Calculated results with some random noise added

GeO2, Zn_int [+2], rutile | approximate HSE06 | migration barrier (along [0 0 1]) 0.24 eV
LaAlO3 in R-3c, Co interstitial in the +1 charge state, rhombohedral | approximate r2SCAN (remark: At the highest saddle the closed shell isn't the lowest electronic state; If the spin changes on the way, to 2 unpaired electrons, the barrier in r2SCAN could be as low as 1.99 eV; If the spin changes on the way, to 2 unpaired electrons, the barrier in HSE06 could be as low as 1.74 eV) | migration barrier (along [1 2 -1]) 2.8 eV
Cu in Fm-3m, vanadium migration by the vacancy mechanism, fcc, on Cu's site, paired with a vacancy of Cu | approximate r2SCAN | E_mig for 3D diffusion 0.42 eV
ZrO2 in P42/nmc, interstitial B diffusion, tetragonal, charge +3 | approximate HSE06 (remark: With this defect the whole of the smaller supercell can distort from the tetragonal structure, and fall in r2SCAN by 0.2 eV) | energy barrier for diffusion (excluding formation) (within the (0 0 1) plane) 0.99 eV
YF3 in Pnma, interstitial palladium diffusion, orthorhombic, charge 0 | approximate r2SCAN | migration barrier (along [0 1 0]) 0.25 eV
AlAs in F-43m, diffusing Ga interstitials, q = +1, zinc-blende | approximate r2SCAN | migration barrier (in all three dimensions) 1.32 eV
ZnS in F-43m, vacancy-mediated Cd_Zn (V_Zn partner) carrying total charge -2, zinc-blende | approximate r2SCAN | migration barrier (in all three dimensions) 1.89 eV
HfO2, interstitially diffusing H [+1], monoclinic | approximate HSE06 | migration barrier (within the (1 0 0) plane) 0.49 eV
BN, +1 state of interstitially diffusing Ru, hexagonal, unpaired electrons: 1 | approximate r2SCAN (remark: If the spin changes on the way, to 3 unpaired electrons, the barrier in r2SCAN could be as low as 1.15 eV; If the spin changes on the way, to 3 unpaired electrons, the barrier in HSE06 could be as low as 1.23 eV) | long-range migration barrier (within the (0 0 1) plane) 0.86 eV
bulk 2H-MoS2, diffusing Mg interstitials, q = +2 | approximate HSE06 | activation energy for migration (within the (0 0 1) plane) 1.13 eV
Ge, +2 state of Ca atom at an interstitial site, diamond-cubic | approximate r2SCAN | migration barrier (in all three dimensions) 1.42 eV
crystalline InGaZnO4, with Ga and Zn ordered in rows, mobile interstitial Fe carrying total charge +3, unpaired electrons: 5 | approximate r2SCAN | migration enthalpy (along [0 1 0]) 1.49 eV
YOF in R-3m, mobile interstitial S with charge -2, rhombohedral | approximate HSE06 (remark: In r2SCAN a form with the displaced host atom further from the guest, or the host further rearranged, lies up to 0.2 eV below the lowest compact form) | rate-limiting migration barrier (within the (0 0 1) plane) 1.29 eV
ZnO in P63mc, F migration by the vacancy mechanism, wurtzite, on O's site, paired with a vacancy of O, charge +1 | approximate HSE06 | long-range migration barrier (within the (0 0 1) plane) 2.77 eV
Si3N4, Ar_int [0], β-phase | approximate r2SCAN | diffusion barrier (along [0 0 1]) 0.36 eV
HfSiO4 in I41/amd, migration of interstitial Na, zircon-type, charge +1 | approximate HSE06 | rate-limiting migration barrier (along [0 0 1]) 0.38 eV
TiO2 in I41/amd, interstitial chlorine diffusion, anatase, charge +1 | approximate HSE06 | long-range migration barrier (within the (0 0 1) plane) 1.17 eV
CdTe in F-43m, Pt migration by the interstitial mechanism, zinc-blende, charge 0 | approximate r2SCAN | kinetic barrier to long-range diffusion (in all three dimensions) 0.67 eV
BeO in P63mc, interstitial silicon diffusion, wurtzite, charge 0 | approximate r2SCAN (remark: The test that the top is a first-order saddle didn't settle) | energy barrier for diffusion (excluding formation) (within the (0 0 1) plane) 0.66 eV
fluorite CaF2, Cr interstitial with charge +3, unpaired electrons: 3 | approximate HSE06 | hopping barrier for long-range diffusion (in all three dimensions) 2.3 eV
garnet Y3Al5O12, N on O moving with a neighbouring V_O with charge -1 | approximate HSE06 (remark: At the highest saddle the closed shell isn't the lowest electronic state) | migration enthalpy (along [1 -1 -1]) 3.09 eV
SiC in P63mc, B atom at an interstitial site with charge +3, 4H | approximate r2SCAN | migration barrier (within the (0 0 1) plane) 1.1 eV
HfZrO4 in Pc, interstitial Zn atom, q = +2, ordered ferroelectric | approximate r2SCAN | migration barrier (along [1 0 0]) 2.28 eV
zircon, ZrSiO4, -1 state of F in interstitial configuration | approximate r2SCAN | migration barrier (along [0 0 1]) 0.1 eV
Ir, Au_Ir bound to a nearest-neighbour Ir vacancy, fcc | approximate r2SCAN | activation energy for migration (in all three dimensions) 3.05 eV
Sc2O3 in Ia-3, Hf migration by the interstitial mechanism, bixbyite, charge +2, unpaired electrons: 2 | approximate r2SCAN | diffusion barrier (in all three dimensions) 2.64 eV
TiN in Fm-3m, Nb hopping via vacancies, rock-salt, on Ti's site, paired with a vacancy of Ti | approximate r2SCAN | migration energy (in all three dimensions) 4.17 eV
SnO2 in P42/mnm, +4 state of Hf interstitial, rutile | approximate r2SCAN | long-range migration barrier (along [0 0 1]) 1.29 eV
zinc-blende GaAs, -1 state of B_int | approximate r2SCAN | long-range migration barrier (in all three dimensions) 0.65 eV
AlN, Zn on Al moving with a neighbouring V_Al with charge -4, wurtzite | approximate HSE06 (remark: The guest and the vacancy have formal charges of one sign, so they may repel, and be kept together only by the definition) | migration enthalpy (within the (0 0 1) plane) 2.64 eV
MgO in Fm-3m, Pt on interstitial sites in charge state 0, rock-salt | approximate r2SCAN | migration barrier (in all three dimensions) 0.89 eV
hexagonal La2O3, diffusing Sb interstitials in the +5 charge state | approximate r2SCAN | energy barrier for diffusion (excluding formation) (within the (0 0 1) plane) 1.82 eV